Ru(0001) on BaF2(111) (fluorite structure) by ML-r2SCAN+rVV10 (remark: this method failed a lab check) => contact angle 145 degrees
Cr(110) deposited on CaO(001) by ML-r2SCAN+rVV10 (remark: this method failed a lab check) => contact angle 132 degrees
Rh(111) deposited on WC-terminated W2C(110) by ML-r2SCAN+rVV10 (remark: this method failed a lab check) => contact angle 37 degrees
Tl(0001) on TiB(101) (FeB structure) by ML-r2SCAN+rVV10 (remark: this method failed a lab check) => contact angle 1 degrees
CuZn(110) on N-ended Ta2N(−12−11) (ε-Fe2N structure) by ML-r2SCAN+rVV10 (remark: this method failed a lab check) => contact angle 47 degrees
Zn(0001) deposited on LaGaO3(100) by ML-r2SCAN+rVV10 (remark: this method failed a lab check) => contact angle 65 degrees
Re(0001) deposited on BaO(110) by ML-r2SCAN+rVV10 (remark: this method failed a lab check) => contact angle 125 degrees
Ir(111) deposited on YF3(001) by ML-r2SCAN+rVV10 (remark: this method failed a lab check) => contact angle 139 degrees
Cd(0001) deposited on RuO2(100) by ML-r2SCAN+rVV10 (remark: this method failed a lab check) => contact angle 3 degrees
Sr(001) on Y2SiO5(001) (X2 oxyorthosilicate structure) by ML-r2SCAN+rVV10 (remark: this method failed a lab check) => contact angle 3 degrees
Pt(111) on Si-ended CoSi(111) (FeSi structure) by ML-r2SCAN+rVV10 (remark: this method failed a lab check) => contact angle 17 degrees
Cd(0001) deposited on NaCl(001) by ML-r2SCAN+rVV10 (remark: this method failed a lab check) => contact angle 114 degrees
CoAl(110) deposited on Sn-terminated Zr2SnC(0001) by ML-r2SCAN+rVV10 (remark: this method failed a lab check) => contact angle 88 degrees
Au(001) deposited on SrMoO4(001) by ML-r2SCAN+rVV10 (remark: this method failed a lab check) => contact angle 128 degrees
La(001) deposited on LaGaO3(120) by ML-r2SCAN+rVV10 (remark: this method failed a lab check) => contact angle 3 degrees
Sb(0001) on Ca-ended CaZrO3(010) (orthorhombic perovskite structure) by ML-r2SCAN+rVV10 (remark: this method failed a lab check) => contact angle 74 degrees
TiN(001) deposited on B-terminated NbB2(0001) by ML-r2SCAN+rVV10 (remark: this method failed a lab check) => contact angle 73 degrees
Bi(0001) on N-ended MoN(11−20) (δ-MoN structure) by ML-r2SCAN+rVV10 (remark: this method failed a lab check) => contact angle 65 degrees
Pt(111) on Ti-ended Ti3SiC2(0001) (312 MAX structure) by ML-r2SCAN+rVV10 (remark: this method failed a lab check) => contact angle 0 degrees
Al(111) deposited on La2SiO5(100) by ML-r2SCAN+rVV10 (remark: this method failed a lab check) => contact angle 89 degrees
Ag(111) deposited on YSi(010) by ML-r2SCAN+rVV10 (remark: this method failed a lab check) => contact angle 60 degrees
Ta(110) deposited on La-terminated La2SiO5(010) by ML-r2SCAN+rVV10 (remark: this method failed a lab check) => contact angle 119 degrees
Sn(100) on ZrO2(100) (polar orthorhombic hafnia structure) by ML-r2SCAN+rVV10 (remark: this method failed a lab check) => contact angle 95 degrees
Nb(110) on NbC(001) (rock salt structure) by ML-r2SCAN+rVV10 (remark: this method failed a lab check) => contact angle 62 degrees
Ga(010) deposited on MoO2(010) by ML-r2SCAN+rVV10 (remark: this method failed a lab check) => contact angle 92 degrees
Na(110) deposited on N-terminated Ta2N(0001) by ML-r2SCAN+rVV10 (remark: this method failed a lab check) => contact angle 2 degrees
Co(0001) deposited on Y2O3(110) by ML-r2SCAN+rVV10 (remark: this method failed a lab check) => contact angle 118 degrees
Y(0001) deposited on NiSi2(110) by ML-r2SCAN+rVV10 (remark: this method failed a lab check) => contact angle 0 degrees
Pt(001) deposited on YF3(001) by ML-r2SCAN+rVV10 (remark: this method failed a lab check) => contact angle 136 degrees
Na(110) deposited on TaC(001) by ML-r2SCAN+rVV10 (remark: this method failed a lab check) => contact angle 0 degrees
Ca(111) on CoSi(001) (FeSi structure) by ML-r2SCAN+rVV10 (remark: this method failed a lab check) => contact angle 0 degrees